Machine-learning estimates, not calculations

orthorhombic Si2N2O, Lu substituting for Si next to S on the N site
functional: surrogate HSE06
remark: shallow levels aren't counted
transition level above valence band (+1/0): 0.82 eV

sphalerite (ZnS), nearest-neighbour configuration of Ta occupying one Zn site and the W-on-Zn substitution
functional: ML-HSE06
remark: shallow levels aren't counted
ε(+1/0) above the valence band maximum: 2.56 eV

C [Fd-3m], complex of Mg replacing a C atom and a Na atom at an interstitial site
functional: ML-HSE06
remark: shallow levels aren't counted
transition level above valence band (+1/0): 1.48 eV

InGaZnO4 [P2/m], Mg_Zn-Mn_i pair, an ordered alloy
functional: estimated HSE06
remark: shallow levels aren't counted
ε(+3/+2) referenced to the valence band edge: 0.99 eV

cubic In2O3, nearest-neighbor pair of Fe replacing an In atom and Al substituting for In
functional: ML-estimated HSE06
remark: shallow levels aren't counted
location of ε(+2/+1) above the valence band edge: 0.27 eV

HfO2 [Pca21], Y_Hf-Mn_i pair
functional: ML-HSE06
remark: shallow levels aren't counted
+3/+2 thermodynamic level (from VBM): 1.67 eV

4H-SiC [P63mc], B on C's site next to interstitial N
functional: surrogate HSE06
remark: shallow levels aren't counted
transition level for +1/0 relative to the VBM: 1.32 eV

β-Si3N4, Mn on Si's site next to Y on Si's site
functional: surrogate HSE06
remark: shallow levels aren't counted
thermodynamic -2/-3 level above the valence band: 3.97 eV

rhombohedral LaAlO3 [R-3c], Ga_Al substitution next to an extra, interstitial manganese atom
functional: ML-predicted HSE06
remark: shallow levels aren't counted
E(0/-1) − E_VBM: 4.89 eV

quartz (SiO2) [P3221], Al_Si-O_i pair
functional: ML-predicted HSE06
remark: shallow levels aren't counted
E(-1/-3) − E_VBM: 5.19 eV

bixbyite Y2O3, vacancy on the Y sublattice paired with Ni at an interstitial site at nearest-neighbour distance
functional: ML-predicted HSE06
remark: shallow levels aren't counted
E(+2/+1) − E_VBM: 0.9 eV

molybdenite (MoS2) [P63/mmc], W_Mo-Mn_i pair
functional: ML-estimated HSE06
remark: shallow levels aren't counted
(+2/+1) level measured from the valence band maximum: 0.82 eV

rutile GeO2 [P42/mnm], 1NN complex of the Be_Ge substitutional defect with one Al atom in place of a host Ge atom
functional: ML-estimated HSE06
remark: shallow levels aren't counted
transition level above valence band (-1/-2): 1.39 eV

wurtzite AlN [P63mc], La on Al's site next to a vacancy of Al
functional: surrogate HSE06
remark: shallow levels aren't counted
thermodynamic charge transition level (0/-1) from the valence band: 1.99 eV

wurtzite ZnO, C_i interstitial next to a Ni_i interstitial
functional: ML-HSE06
remark: shallow levels aren't counted
(+2/+1) level measured from the valence band maximum: 1.24 eV

CuAu-I ordered InGaAs2 [P-4m2], nearest-neighbor pair of silicon in place of one gallium atom and fluorine in place of one arsenic atom, an ordered alloy
functional: ML-HSE06
remark: shallow levels aren't counted
+3/+1 thermodynamic level (from VBM): 0.08 eV

zinc-blende CdTe [F-43m], Zr at a site normally held by Cd adjacent to Mg on the Cd sublattice
functional: surrogate HSE06
remark: shallow levels aren't counted
ε(+2/0) − E_V: 1.44 eV

Hf0.5Zr0.5O2 in hafnia's polar orthorhombic form, with Hf and Zr in alternate (001) planes, Sc-on-Zr substitution as a nearest neighbour of a single Cr interstitial
functional: ML-estimated HSE06
remark: shallow levels aren't counted
(-1/-2) level measured from the valence band maximum: 5.04 eV

zinc-blende GaAs, W at a site normally held by Ga in the first coordination shell of Li at an interstitial site
functional: ML-estimated HSE06
remark: shallow levels aren't counted
location of ε(+3/+2) above the valence band edge: 0.06 eV

anatase (TiO2), Na interstitial as a nearest neighbour of Al substituting for Ti
functional: estimated HSE06
remark: shallow levels aren't counted
+1/0 level, VBM-referenced: 0.68 eV

rutile SnO2 [P42/mnm], substitutional P on the Sn sublattice paired with a C interstitial
functional: ML-predicted HSE06
remark: shallow levels aren't counted
ε(+3/+1) above the valence band maximum: 2.23 eV

zircon (ZrSiO4), Cu on Si's site next to Te on O's site
functional: ML-predicted HSE06
remark: shallow levels aren't counted
transition level for -1/-2 relative to the VBM: 3.59 eV

hexagonal La2O3, Nb_La substitution paired with a K_i interstitial
functional: ML-estimated HSE06
remark: shallow levels aren't counted
transition level above valence band (+1/0): 4.75 eV

α-Al2O3, As_O-Ti_Al pair
functional: ML-estimated HSE06
remark: shallow levels aren't counted
+1/0 level relative to the VBM: 2.72 eV

bixbyite Sc2O3, vacancy of Sc next to interstitial Cr
functional: ML-estimated HSE06
remark: shallow levels aren't counted
position of the +3/+2 level above the VBM: 0.77 eV

silicon, O_Si-Na_i complex
functional: ML-HSE06
remark: shallow levels aren't counted
+1/0 ionization level above the VBM: 0.66 eV

antiferrodistortive SrTiO3, Mo substituting for Ti next to a W_Ti substitution
functional: ML-HSE06
remark: shallow levels aren't counted
E(+1/0) − E_VBM: 3.3 eV

zinc-blende SiGe, In on Si's site next to Pd on Si's site, an ordered alloy
functional: estimated HSE06
remark: shallow levels aren't counted
thermodynamic 0/-1 level above the valence band: 0.35 eV

litharge-type SnO, P_Sn-V_O pair
functional: ML-estimated HSE06
remark: shallow levels aren't counted
position of the +1/-1 level above the VBM: 0.57 eV

β-Ga2O3 [C2/m], single F atom replacing O paired with a single Nb atom replacing Ga at nearest-neighbour distance
functional: surrogate HSE06
remark: shallow levels aren't counted
+2/+1 level relative to the VBM: 3.03 eV

hafnon, HfSiO4, interstitial Cl next to interstitial H
functional: ML-predicted HSE06
remark: shallow levels aren't counted
energy of the +3/+2 transition above the valence band top: 0.04 eV

2H-WSe2 [P63/mmc], Al on the W sublattice with Mo substituting for W as its nearest neighbour
functional: ML-HSE06
remark: shallow levels aren't counted
transition level above valence band (-1/-2): 0.59 eV